All values below are estimates from a machine-learned model of what the named method would give, not calculations or measurements. Some random noise has been added.

Turning to the W(110)/Ta-ended TaN(0001) (tungsten carbide structure) junction incorporating 7.2e14 atoms/cm² of Mn (remark: this method has passed no lab check, and failed one on pairs that react), the ML-r2SCAN+rVV10 relaxed work of separation (cost per unit area of detaching the film, with the impurity on the more favourable face) amounts to 4.83 J/m2.
The value we adopt for the ML-r2SCAN+rVV10 relaxed work of separation (impurity left on the energetically preferred surface) of W(110) on Y2SiO5(-111) (X2 oxyorthosilicate structure) with an amount of Al equivalent to 0.55 ML between them (remark: this method failed a lab check: a work of adhesion's change between two substrates) is 2.0 J/m².
The ML-HSE06 data give the neutral complex binding energy for a single Ru atom replacing Ge in the first coordination shell of Sb substituting for Ge in germanium as 1.4 eV.
Note that the ML-r2SCAN+rVV10 relaxed film-substrate work of separation for TiN(001) in contact with MgTiO3(10-14) (ilmenite structure) across an interface containing 3.6 atoms/nm² of F (remark: this method failed a lab check: a work of adhesion's change between two substrates) is about 1.4 J/m².
Question: For In on the Ce sublattice directly beside Na on the Ce sublattice in CeO2 (Fm-3m), what is the binding energy (separated minus paired, all defects neutral) in ML-HSE06? Answer: about 0.04 eV.
For one Ti atom in an interstitial position at the interface of Au on SiGe(001) (remark: an idealized interface), we find the ML-r2SCAN bulk-to-interface segregation energy to be -1.7 eV.
The segregation energy (energy change on moving the dopant from inside the semiconductor to its most stable interface site) that ML-r2SCAN assigns to C on a host lattice site at the boundary between Si(110) and a film of WGe2 (remark: an idealized interface) is about -0.30 eV.
In the ML-HSE06 description of an extra vanadium atom between lattice sites bound to a vacancy decorated with one N on adjacent substitutional sites in Ge (remark: all defects neutral), the stepwise interstitial binding energy is 4.6 eV.
